Approximate values from a learned model for known or invented materials

| compound | space group | system | theory | remark | result |
|---|---|---|---|---|---|
| GaV2O6 | Cm | - | ML-r2SCAN+U | - | electron effective mass 4.4 m_e |
| orthorhombic Sr2Si(010) covered by tetragonal PtS(110) | - | - | ML-r2SCAN+rVV10 | this method failed a lab check | work of separation 2.38 J/m² |
| amorphous Ga23Ge18Se59 | - | - | ML-r2SCAN with HSE06's shift | a learned potential made the glass; this method failed a lab check | predicted Tauc gap 1.54 eV |
| Sr2CdP2 | Ibam | - | ML-r2SCAN+rVV10 | without LO-TO splitting | highest zone-center phonon 276 cm-1 |
| Rb3GdSi2O7 | P63/mmc | - | ML-r²SCAN | - | electronic permittivity by r2SCAN 2.77 |
| CaCdGa | P21/m | (001) surface | ML-r²SCAN | - | surface energy 0.82 J/m2 |
| ZnAs2N4 | R-3 | - | ML-r²SCAN | - | mean lattice thermal conductivity with one isotope of each element at 300 K by the Boltzmann equation in r2SCAN 19.6 W/(m K) |
| amorphous 24.2Nb2O5·44.7ZrO2·31.1HfO2 | - | - | ML-r2SCAN+rVV10 | a learned potential made the glass | formation energy -3.34 eV/atom |
| PbHf0.5Ge0.5O3/BiScO3 on SrTiO3(001) | - | - | an ML model of a dielectric-dependent hybrid + SOC | this method failed a lab check | electron barrier from the first layer into the second 0.51 eV |
| Pd2Ga/Ge(001) Schottky contact | - | - | ML-r²SCAN | - | interface energy 0.67 J/m² |
| Fe3Al2 | R-3m | (0001) surface | ML-RPBE | - | adsorption energy of O by RPBE -0.81 eV |
| amorphous SiO2/HfO2 interface modified by an oxide layer of 50 at.% Mg and 50 at.% In on a cation basis | - | - | ML-r²SCAN | a learned potential made the glass; this method failed a lab check; the HfO2 is largely crystalline | threshold shift -0.264 V |
| amorphous Ge27Si14Te47Se12 | - | - | ML-HSE06 | a learned potential made the glass | predicted gap without tail states 1.53 eV |
| SrMgCs5 | I-4m2 | (110) surface | an ML model of the study of adsorption in HSE06+D4 (starting from r2SCAN+rVV10's structures) | - | adsorption energy of CO by HSE06+D4 -0.71 eV |
| MoSe2 monolayer in contact with Sc(0001) | - | - | ML-r2SCAN+rVV10 with HSE06 band edges | this method failed a lab check | electron barrier 0.71 eV |
| amorphous 28.2In2O3·34.6SnO2·24.4MgO·12.8HfO2 | - | - | ML-r²SCAN | a learned potential made the glass | static dielectric constant 15.5 |